Estimates, from a fitted model

For each compound: ML-estimated linear thermal expansion coefficient [10⁻⁶/K]; ML-estimated bulk modulus K [GPa]
TeS₂: 27 16.3
SrMg₂Ga₂N₄: 9 125
Mn₆Ga₂B (P6̄2m): 15 140
EuSiO₃F: 7.6 120
Ga₄SiC₄: 8 155
Eu₂Zr: 21 22.1
Ti₀.₈₅Nb₀.₁₅: 9 107
CsYF₄ (I4₁/a): 19 40.2
KTa₀.₈Nb₀.₂O₃: 7.4 162
RbSi₆PH₂₀O₆: 28 11.6
ZrCoAs: 10 166
Ti4Ta0.3Er0.7C4.7: 8 226
Cu₀.₉Cd₀.₁H₆BrN₂: 23 19.7
Rb₃TmP₂O₈: 20 53
AgPb2: 25 52
LiSb (P4/mmm): 28 30.0
LiYH₄: 19 51
La₃Te₅: 15 58
C₇H₉P₀.₄N₀.₆O₂S: 27 11.1
KLa(MoO₄)₂ (C2/c): 13 68
NaSr4YbPd2O8: 12 107
KAlSiO₃.₉₅S₀.₀₅: 12 57
Zr₃Pd: 10 117
Sm₂CdO₄: 8 127